Q: What does ML-HSE06 give for the (10-1) surface of Cd4BiH20C4N4Cl15 (P-1) (from the bulk band edges)?
A: The ionization energy is 7.69 eV.

Q: What does ML-r2SCAN give for orthorhombic Hf2 O6 Pd1(001) (Pnma, no. 62) (from the bulk band edges)?
A: The ionization energy is 7.06 eV.

Q: What does ML-r2SCAN give for tetragonal Ce1 F2 La1 S2(110) (P4mm, no. 99) (from the bulk band edges)?
A: The ionization energy is 4.01 eV.

Q: What does ML-r2SCAN+U give for monoclinic MgPO4·Li2O(510) (C2/c, no. 15) (from the bulk band edges)?
A: The ionization energy is 6.97 eV.

Q: What does ML-HSE06 give for monoclinic Ca1 La1 Mn1 O6 Ta1(110) (Pc, no. 7) (from the bulk band edges)?
A: The ionization energy is 5.04 eV.

Task: estimate the ML-HSE06 result for triclinic Cr2 Gd1 Na1 O8(001) (P-1, no. 2) (from the bulk band edges).
Answer: ionization energy 8.33 eV

Q: What does ML-HSE06 give for rhombohedral B6 Hg1 O12 Sr2(11-20) (R-3, no. 148) (from the bulk band edges)?
A: The ionization energy is 7.26 eV.

Q: What does ML-r2SCAN give for triclinic Cu1 O3 S1(001) (P-1, no. 2) (from the bulk band edges)?
A: The ionization energy is 6.35 eV.

Q: What does ML-r2SCAN+rVV10 give for chalcopyrite AgInTe2(001) (from the bulk band edges)?
A: The ionization energy is 5.06 eV.

Q: What does ML-HSE06 give for monoclinic O12 Ti5 Zr1(001) (Cm, no. 8) (from the bulk band edges)?
A: The ionization energy is 8.06 eV.

Task: estimate the ML-r2SCAN+U result for monoclinic F2 Fe1 O8 Sc1 Te2(10-1) (C2/c, no. 15) (from the bulk band edges).
Answer: ionization energy 8.56 eV

Task: estimate the ML-HSE06 result for orthorhombic Ga1 Mg1 S4 Y1(101) (Imma, no. 74) (from the bulk band edges).
Answer: ionization energy 5.36 eV

Q: What does ML-HSE06 give for rhombohedral Mg1 O3 V1(01-12) (R-3, no. 148) (from the bulk band edges)?
A: The ionization energy is 5.93 eV.

Task: estimate the ML-HSE06 result for tetragonal Bi1 O4 P1(101) (I41/a, no. 88) (from the bulk band edges).
Answer: ionization energy 7.02 eV

Q: What does ML-HSE06 give for trigonal Fe4 In2 O9(0001) (P-3c1, no. 165) (from the bulk band edges)?
A: The ionization energy is 6.22 eV.

Q: What does ML-r2SCAN+rVV10 give for the (011) surface of Mg6Ti2Se5O5 (Pnnm) (from the bulk band edges)?
A: The ionization energy is 5.46 eV.

Q: What does ML-r2SCAN give for the (110) surface of ZnCdHgS3 (Cc) (from the bulk band edges)?
A: The ionization energy is 6.07 eV.

Q: What does ML-HSE06 give for triclinic Ag1 Hf1 K1 S3(001) (P1, no. 1) (from the bulk band edges)?
A: The ionization energy is 4.06 eV.

Task: estimate the ML-r2SCAN+rVV10 result for tetragonal Br5 Cd2 Cs1(101) (I4/mcm, no. 140) (from the bulk band edges).
Answer: ionization energy 6.93 eV

Q: What does ML-r2SCAN+rVV10 give for monoclinic Cl6 Gd1 Na3(10-1) (P21/c, no. 14) (from the bulk band edges)?
A: The ionization energy is 7.95 eV.

Task: estimate the ML-r2SCAN result for rhombohedral F6 Ir1 Sr1(10-10) (R-3, no. 148) (from the bulk band edges).
Answer: ionization energy 6.89 eV

Q: What does ML-HSE06 give for the (110) surface of K2HgSnTe4 (I-42m) (from the bulk band edges)?
A: The ionization energy is 3.75 eV.

Q: What does ML-HSE06 give for monoclinic Ba2CoSi2O7(20-1) (from the bulk band edges)?
A: The ionization energy is 5.70 eV.

Q: What does ML-r2SCAN+rVV10 give for the (42-1) surface of RbTlO (C2/m) (from the bulk band edges)?
A: The ionization energy is 3.30 eV.

Q: What does ML-r2SCAN give for trigonal Bi2 O9 Ra3 Te1(0001) (P-3c1, no. 165) (from the bulk band edges)?
A: The ionization energy is 3.88 eV.

Task: estimate the ML-r2SCAN result for orthorhombic Ba2 Ca1 S3(103) (Immm, no. 71) (from the bulk band edges).
Answer: ionization energy 4.53 eV

Task: estimate the ML-HSE06 result for trigonal Ca10 O24 Pt6 S1(01-11) (P-3, no. 147) (from the bulk band edges).
Answer: ionization energy 5.52 eV

Q: What does ML-HSE06 give for trigonal La1 Na1 P2 Zn1(11-20) (P3m1, no. 156) (from the bulk band edges)?
A: The ionization energy is 3.85 eV.

Q: What does ML-HSE06 give for tetragonal Al1 Ca1 F1 O4 Sr2(001) (I4/mcm, no. 140) (from the bulk band edges)?
A: The ionization energy is 4.72 eV.

Task: estimate the ML-HSE06 result for orthorhombic Ga2 O4 Zn1(100) (Pnma, no. 62) (from the bulk band edges).
Answer: ionization energy 7.37 eV

Q: What does ML-r2SCAN give for orthorhombic Ag1 Na5 P2(100) (Pmn21, no. 31) (from the bulk band edges)?
A: The ionization energy is 2.54 eV.

Task: estimate the ML-HSE06 result for monoclinic Ag1 Nb1 O4 Sr1(001) (P21/m, no. 11) (from the bulk band edges).
Answer: ionization energy 7.10 eV